# Properties predicted by machine learning (not calculations)

Within ML-r2SCAN+rVV10, a cobalt distannide (110)/YbHg (110) stack (remark: this method failed a lab check) is found to have a work of separation of 1.90 J m-2.
P-3m1 SnS2(0001) on P-3m1 Ag2BaS2(0001) was studied in ML-r2SCAN+rVV10 (remark: this method failed a lab check), where its work of separation equals 0.46 J m-2.
Within ML-r2SCAN+rVV10, a BaTiSi₃O₉ (0001)/silicon (111) stack (remark: this method failed a lab check) is found to have a work of separation of 2.36 J m-2.
Fd-3m TiW(100) [bcc (100)] on Im-3m K(110) was studied in ML-r2SCAN+rVV10 (remark: this method failed a lab check), where its work of separation equals 0.83 J m-2.
Within ML-r2SCAN+rVV10, a HgCdTe₂ (001) [zincblende (100)]/hexagonal molybdenum ditelluride (0001) stack (remark: this method failed a lab check) is found to have a work of separation of 0.25 J m-2.
Within ML-r2SCAN+rVV10, a calcium tungstate (101)/barium hexafluorosilicate (112̄0) stack (remark: this method failed a lab check) is found to have a work of separation of 0.54 J m-2.
Within ML-r2SCAN+rVV10, a discandium carbide (011̄1)/HfSiS (001) stack (remark: this method failed a lab check) is found to have a work of separation of 1.55 J m-2.
Within ML-r2SCAN+rVV10, a dicalcium silicide (001)/calcium hydride chloride (001) stack (remark: this method failed a lab check) is found to have a work of separation of 0.34 J m-2.
a strontium fluoride (111)/CuMnAs (110) stack was studied in ML-r2SCAN+rVV10 (remark: this method failed a lab check), where its work of separation equals 0.58 J m-2.
Within ML-r2SCAN+rVV10, P42/nmc Zn3P2(100) on P41212 TeO2(101) (remark: this method failed a lab check) is found to have a work of separation of 0.78 J m-2.
Within ML-r2SCAN+rVV10, a gold(III) oxide (110)/gallium fluoride (101̄4) stack (remark: this method failed a lab check) is found to have a work of separation of 1.59 J m-2.
Within ML-r2SCAN+rVV10, a Na₂PtO₂ (001)/Ti₂AlC (0001) stack (remark: this method failed a lab check) is found to have a work of separation of 2.27 J m-2.